Neural-network predictions.

hexagonal C(0001) contact to low-pressure Mg3BN3(10-10) by ML-r²SCAN+rVV10 with HSE06 band edges (remark: this method failed a lab check) => electron barrier 1.8 eV
I41/amd Mo2N(001) on Fdd2 PdF4(100) by ML-r²SCAN+rVV10 with HSE06 band edges (remark: this method failed a lab check) => electron barrier 1.2 eV
hexagonal LaGa2(10-11) contact to rhombohedral GeTe(11-20) by ML-r²SCAN+rVV10 with HSE06 band edges (remark: this method failed a lab check) => electron barrier 0.5 eV
W5Si3-type V5Si3(100) contact to SiO2(101) [P41212] by ML-r²SCAN+rVV10 with HSE06 band edges (remark: this method failed a lab check) => electron barrier 2.5 eV
trigonal Ta2C(01-11) contact to tetragonal InGaAs2(001) [zincblende (100)] by ML-r²SCAN+rVV10 with HSE06 band edges (remark: this method failed a lab check) => electron barrier 0.1 eV
face-centered cubic Al(111) contact to polar orthorhombic ZrO2(210) by ML-r²SCAN+rVV10 with HSE06 band edges (remark: this method failed a lab check) => electron barrier 1.2 eV
tetragonal NbAs(101) contact to orthorhombic GeF2(101) by ML-r²SCAN+rVV10 with HSE06 band edges (remark: this method failed a lab check) => electron barrier 2.3 eV
tetragonal TaO2(100) contact to HgH2(111) [Fm-3m] by ML-r²SCAN+rVV10 with HSE06 band edges (remark: this method failed a lab check) => electron barrier -0.1 eV
face-centered cubic Pt(111) contact to rhombohedral MoS2(0001) by ML-r²SCAN+rVV10 with HSE06 band edges (remark: this method failed a lab check) => electron barrier 0.8 eV
α-Ga(100) contact to B1 MgO(100) by ML-r²SCAN+rVV10 with HSE06 band edges (remark: this method failed a lab check) => electron barrier 3.6 eV
P6/mmm NbAu2(10-10) on P21/c Bi2O3(010) by ML-r²SCAN+rVV10 with HSE06 band edges (remark: this method failed a lab check) => electron barrier 0.9 eV
face-centered cubic Au(100) contact to orthorhombic ScAlN2(010) [wurtzite (10-10)] by ML-r²SCAN+rVV10 with HSE06 band edges (remark: this method failed a lab check) => electron barrier 2.8 eV
cubic ZrRh3(111) contact to rhombohedral MgPSe3(0001) by ML-r²SCAN+rVV10 with HSE06 band edges (remark: this method failed a lab check) => electron barrier 1.6 eV
orthorhombic Cu3Sn(100) contact to tetragonal InGaAs2(100) [zincblende (110)] by ML-r²SCAN+rVV10 with HSE06 band edges (remark: this method failed a lab check) => electron barrier 0.0 eV
I41md NbP(101) on Pm-3m KMgF3(100) by ML-r²SCAN+rVV10 with HSE06 band edges (remark: this method failed a lab check) => electron barrier 3.9 eV
hexagonal WB2(0001) contact to rhombohedral CuRhO2(10-14) by ML-r²SCAN+rVV10 with HSE06 band edges (remark: this method failed a lab check) => electron barrier 1.3 eV